Task: estimate the ML-DFT-r2SCAN result for monoclinic Sr₉Y₂₁Fe₂Au₄ in Pm, monoclinic.
Answer: free-carrier plasma frequency 1.14 eV